Surrogate-model predictions

When N on O's site next to P on O's site in rhombohedral LaAlO3 (R-3c) is calculated with ML-predicted HSE06, the pairing energy (N_O[−] + P_O[+] → (N_O–P_O)[0], energy cost of separating the pair) is 1.11 eV.
We ran ML-estimated HSE06 on an interstitial Co atom next to a Sr atom occupying a Zr lattice site in m-zirconium(IV) oxide and found that its pairing energy (Sr_Zr[2−] + Coᵢ[3+] → (Sr_Zr–Coᵢ)[+], energy cost of separating the pair) is 1.72 eV.
We ran estimated HSE06 on Hf on Ga's site next to interstitial Cr in beta-Ga2O3 (C2/m) and found that its pairing energy (Hf_Ga[+] + Crᵢ[+] → (Hf_Ga–Crᵢ)[2+], energy cost of separating the pair) is -0.42 eV.
We ran ML-estimated HSE06 on a Hf vacancy next to a Ge atom occupying a Si lattice site in hafnon (hafnium(IV) silicate) (remark: shallow levels aren't counted) and found that its (4−/3−) level relative to the valence band maximum is 2.21 eV.
We ran ML-estimated r2SCAN on Si-vacancy-assisted migration of Si-site La in carborundum (F-43m) (3C, charge state -1) and found that its migration barrier is 4.44 eV.
We ran ML-HSE06 on Oᵢ migration in carbon (Fd-3m) (diamond-cubic, charge state 0) and found that its migration barrier is 3.53 eV.
We ran ML-predicted HSE06 on Pd migration by the interstitial mechanism in ZrSiO4 (I41/amd) (zircon-type, charge +2) and found that its migration barrier is 0.77 eV.
We ran ML-predicted HSE06 on a Sr atom occupying a Zn lattice site next to a P atom occupying a Ga lattice site in indium gallium zinc oxide (P2/m) (long-range-ordered alloy) (remark: shallow levels aren't counted) and found that its (0/2+) level relative to the valence band maximum is 2.89 eV.
We ran ML-predicted HSE06 on W on Al's site next to a vacancy of Al in alpha-Al2O3 (R-3c) and found that its pairing energy (Fermi energy at mid-gap, energy cost of separating the pair) is 2.35 eV.
When a Te atom occupying an O lattice site next to an Al atom occupying a Ge lattice site in rutile germanium(IV) oxide is calculated with ML-HSE06, the pairing energy (Al_Ge[−] + Te_O[0] → (Al_Ge–Te_O)[−], energy cost of separating the pair) is 0.09 eV.
When a Na atom occupying a Hf lattice site next to a Li atom occupying a Zr lattice site in hafnium zirconate (Pc) (long-range-ordered alloy) is calculated with ML-predicted HSE06 (remark: shallow levels aren't counted), the (2−/−) level relative to the valence band maximum is 1.33 eV.
When a Si atom occupying an O lattice site next to a Ca atom occupying a Ti lattice site in anatase (titanium(IV) oxide) is calculated with surrogate HSE06, the pairing energy (Ca_Ti[2−] + Si_O[0] → (Ca_Ti–Si_O)[2−], energy cost of separating the pair) is 0.23 eV.
We ran ML-estimated HSE06 on a Sr antisite on the O site next to a Cd atom occupying a Ti lattice site in tetragonal strontium titanium trioxide (remark: shallow levels aren't counted) and found that its (2+/3+) level relative to the valence band maximum is 1.05 eV.
We ran ML-HSE06 on Sb on Si's site next to interstitial Na in diamond cubic Si (Fd-3m) and found that its pairing energy (Sb_Si[+] + Naᵢ[+] → (Sb_Si–Naᵢ)[2+], energy cost of separating the pair) is -0.39 eV.
We ran ML-predicted r2SCAN on Teᵢ migration in hafnium(IV) oxide (P2₁/c) (monoclinic, charge state +2) and found that its migration barrier is 2.42 eV.
When In on Si's site next to P on O's site in Si2N2O (Cmc21) is calculated with estimated HSE06, the pairing energy (neutral defects, energy cost of separating the pair) is 1.56 eV.
When Al on Zn's site next to Se on O's site in wurtzite ZnO (P63mc) is calculated with surrogate HSE06, the pairing energy (neutral defects, energy cost of separating the pair) is -0.19 eV.
We ran ML-predicted r2SCAN on Sᵢ migration in tin(IV) oxide (P4₂/mnm) (rutile, charge state 0) and found that its migration barrier is 0.71 eV.
When an interstitial Cl atom next to an As antisite on the Ga site in gallium monoarsenide is calculated with ML-predicted HSE06, the pairing energy (As_Ga[0] + Clᵢ[−] → (As_Ga–Clᵢ)[−], energy cost of separating the pair) is 0.8 eV.
We ran ML-HSE06 on a Sr atom occupying a Ga lattice site next to a Be atom occupying a Ga lattice site in gallium monophosphide (remark: shallow levels aren't counted) and found that its (2−/−) level relative to the valence band maximum is 0.8 eV.
When Cuᵢ migration in silicon(IV) oxide (P3₂21) (α-quartz, charge state +2) is calculated with surrogate r2SCAN, the migration barrier is 0.14 eV.
When a S vacancy next to a Ga atom occupying a S lattice site in 2H-moly disulfide (P6₃/mmc) is calculated with ML-HSE06 (remark: shallow levels aren't counted), the (2−/−) level relative to the valence band maximum is 1.23 eV.
We ran ML-estimated HSE06 on a Ru-vacancy complex in germanium and found that its pairing energy (Ru_Ge[+] + V_Ge[2−] → (Ru_Ge–V_Ge)[−], energy cost of separating the pair) is 2.2 eV.
When Gaᵢ migration in red copper oxide (Pn-3m) (cuprite, charge state +3) is calculated with ML-r2SCAN, the migration barrier is 0.55 eV.
We ran estimated HSE06 on O on N's site next to Zr on Si's site in beta-Si3N4 (P63/m) and found that its pairing energy (Fermi energy at the valence band edge, energy cost of separating the pair) is 0.71 eV.
When a Ga atom occupying a P lattice site next to a Be atom occupying an In lattice site in indium monophosphide is calculated with ML-HSE06, the pairing energy (Be_In[−] + Ga_P[2+] → (Be_In–Ga_P)[+], energy cost of separating the pair) is 1.33 eV.
When an interstitial F atom next to an Ag atom occupying a B lattice site in h-boron nitride (P6₃/mmc) is calculated with surrogate HSE06 (remark: shallow levels aren't counted), the (2−/−) level relative to the valence band maximum is 3.39 eV.
We ran surrogate HSE06 on a Ce vacancy next to a Se atom occupying an O lattice site in ceria (ceric oxide) (Fm-3m) (remark: shallow levels aren't counted) and found that its (0/2+) level relative to the valence band maximum is 1.64 eV.
We ran ML-estimated HSE06 on a Ti atom occupying an Y lattice site next to a C atom occupying an O lattice site in cubic yttrium sesquioxide (Ia-3) and found that its pairing energy (C_O[0] + Ti_Y[+] → (C_O–Ti_Y)[+], energy cost of separating the pair) is 1.52 eV.
When a Sb atom occupying a Ge lattice site next to a Pd atom occupying a Ge lattice site in zincblende SiGe (F-43m) (long-range-ordered alloy) is calculated with ML-HSE06, the pairing energy (neutral defects, energy cost of separating the pair) is 0.87 eV.
We ran ML-estimated HSE06 on a Hf atom occupying an Al lattice site next to an Ag atom occupying an Al lattice site in aluminium nitride and found that its pairing energy (neutral defects, energy cost of separating the pair) is 4.5 eV.
We ran estimated r2SCAN on Moᵢ migration in gallium mononitride (charge state 0) and found that its migration barrier is 1.73 eV.